Machine-learning estimates for known or invented materials.

ML-r2SCAN+rVV10 on a learned potential's paths run on ordered Hg0.5Cd0.5Te [Pmc21, no. 26], Hg diffusing interstitially, ion charge: 2, path: the easiest finished: migration barrier = 0.42 eV
ML-DFT-HSE06 run on TaAsO5 [Ama2, no. 40], point defect Te_As (remark: further charges may be stable) finished: acceptor level (0/-) above Ev = 3.44 eV
ML-r2SCAN+rVV10 run on LaCs2IO6 [Fm-3m, no. 225], (100) face finished: surface energy per unit area = 0.89 J/m²
ML-DFT-r2SCAN run on PaNaOS2 [Cmcm, no. 63], neutral point defect V_S, S-rich chemical potentials finished: formation energy = 3.01 eV
ML-r2SCAN+rVV10 run on single-layer HfS2/ZrSiSe interface finished: energy per unit area to separate the interface into unrelaxed slabs = 0.25 J/m²
ML-r2SCAN+rVV10 run on In2AgLiSe4 [P2/m, no. 10] finished: bulk elastic modulus = 63 GPa
an ML model of a dielectric-dependent hybrid + SOC run on Na0.5Ag0.5Ta0.5Nb0.5O3/CaZrO3 on SrTiO3(001) (remark: this method failed a lab check) finished: valence band offset (Na0.5Ag0.5Ta0.5Nb0.5O3 relative to CaZrO3) = 0.99 eV
ML-DFT-r2SCAN run on Pt3NiSc4 [Pmmm, no. 47] finished: bulk elastic modulus = 142 GPa
ML-DFT-r2SCAN run on copper bismuth oxide [P4/ncc, no. 130], (001) face finished: OOH adsorption energy (r2SCAN) = 3.98 eV
ML-r2SCAN with HSE06's shift run on melt-quenched amorphous As34Sb29Te37 (at.%) (remark: a learned potential made the glass; this method failed a lab check) finished: predicted Tauc gap = 0.53 eV
ML-DFT-r2SCAN run on Al2ZnSiN4 [I-42m, no. 121], neutral point defect V_N, N-rich chemical potentials finished: formation energy = 5.80 eV
ML-DFT-r2SCAN run on Sn3NiAl [P63/mcm, no. 193], (0001) face finished: work function Φ = 4.26 eV
ML-r2SCAN+rVV10 run on monolayer h-BN on Pd(100) finished: energy per unit area to separate the interface into unrelaxed slabs = 0.62 J/m²
ML-r2SCAN+rVV10 run on Ti(0001) on TiAl-ended Ti3AlC(111) (antiperovskite structure) (remark: this method failed a lab check) finished: interface separation energy = 4.68 J/m²
ML-DFT-r2SCAN run on HgSb2O6 [P-31m, no. 162], (0001) face finished: valence band maximum below the vacuum level = 7.56 eV
ML-DFT-HSE06 run on monoclinic lithium hexafluorovanadate(III) finished: ε∞ = 2.11